Surrogate-model predictions

When Se_O–V_O pair carrying total charge -2 in HfO2 [Pca21] (polar orthorhombic) is calculated with ML-predicted r2SCAN, the migration energy is 3.39 eV.
We ran ML-HSE06 on the +3 state of P on O moving with a neighbouring V_O in SiO2 (α-quartz) and found that its rate-limiting migration barrier is 3.67 eV.
When mobile interstitial W in charge state +2 in diamond is calculated with ML-predicted HSE06, the hopping barrier for long-range diffusion is 3.41 eV.
When interstitially diffusing Pt in charge state +1 in InP (zinc-blende) is calculated with ML-estimated r2SCAN, the migration energy is 0.55 eV.
When Lu interstitial with charge +3 in α-Al2O3 is calculated with ML-predicted r2SCAN, the kinetic barrier to long-range diffusion is 3.92 eV.
We ran ML-HSE06 on the +6 state of diffusing Se interstitials in garnet Y3Al5O12 and found that its energy barrier for diffusion (excluding formation) is 2.13 eV.
We ran estimated HSE06 on Sb in interstitial configuration in charge state +1 in HfSiO4 [I41/amd] (zircon-type) and found that its rate-limiting migration barrier is 0.62 eV.
When Mo_i in the +3 charge state in Si2N2O (orthorhombic) is calculated with ML-estimated r2SCAN, the migration barrier is 0.92 eV.
When Be(i) carrying total charge +2 in ZnSe [F-43m] (zinc-blende) is calculated with ML-estimated r2SCAN, the long-range migration barrier is 0.71 eV.
When Ba_i, q = +2 in wurtzite BeO is calculated with estimated r2SCAN, the kinetic barrier to long-range diffusion is 1.69 eV.
We ran surrogate HSE06 on interstitial bromine diffusion in WSe2 [P63/mmc] (bulk 2H, charge +1) and found that its migration barrier is 0.98 eV.
We ran ML-estimated HSE06 on Si-site F with an adjacent Si vacancy carrying total charge -1 in SiC (3C) and found that its migration energy is 6.13 eV.